Source of all values: a machine-learned model estimating the named method's output, not calculations or measurements. Some random noise has been added.

Method: surrogate HSE06; property: neutral-pair binding energy; structure: one Ti atom in an interstitial position as a nearest neighbour of an interstitial Zn atom in 3C-SiC; value: 1.3 eV.
Result for the Cr(110)/Ta2C(0001) (anti-CdI2 structure) boundary decorated with a sheet density of 4.4e14 N atoms per cm² (remark: this method has passed no lab check, and failed one on pairs that react), surrogate r2SCAN+rVV10 level, relaxed adhesion energy (work per area to split the interface, minimized over which surface keeps the impurity): about 4.9 J/m².
For a system consisting of silicon containing an extra Co atom between lattice sites and the Ag interstitial as nearest neighbours, the surrogate HSE06 neutral-pair binding energy (positive when the pair is more stable than its separate neutral parts) is 0.78 eV.
Surrogate HSE06 predicts the binding energy (cost of moving the two defects far apart, all species neutral) for P substituting for Se next to an interstitial Ru atom in ZnSe (F-43m) to be 2.7 eV.
The surrogate r2SCAN data give the dopant segregation energy (positive if the dopant prefers the semiconductor interior to every interface site) for the In-on-Si substitution at the junction of Co and SiGe(110) (remark: an idealized interface) as -0.35 eV.
The table lists the surrogate r2SCAN+rVV10 interfacial work of separation (both surfaces relaxed, impurity retained by the one that binds it more strongly) for Bi(0001) bonded to ZrO2(001) (baddeleyite structure) with Al at 7.5 atoms per nm² in between (remark: this method failed a lab check: a work of adhesion's change between two substrates) as 0.9 J/m2.
With exchange and correlation described by surrogate HSE06, the pair stabilization energy (energy saved by combining two neutral defects into a neutral complex) for one Ru atom in place of a host Ge atom immediately neighbouring N at an interstitial site in SiGe is about 1.4 eV.
The surrogate HSE06 number for the neutral complex binding energy of Bi at a site normally held by Ge with Ru on the Si sublattice as its nearest neighbour in SiGe, ordered as zinc blende (the real alloy is random) is 1.2 eV.
The surrogate HSE06 data give the pair dissociation energy (energy needed to split the neutral pair into isolated neutral defects) for one Na atom in an interstitial position adjacent to Au on the Ti sublattice in TiO2 (P42/mnm) as about 2.8 eV.
Using surrogate r2SCAN, we find that the minimum segregation energy (interface minus semiconductor interior, at the most favourable site) for the C_i defect in the interfacial region of VSi2/Ge(111) (remark: an idealized interface) is about -3.9 eV.
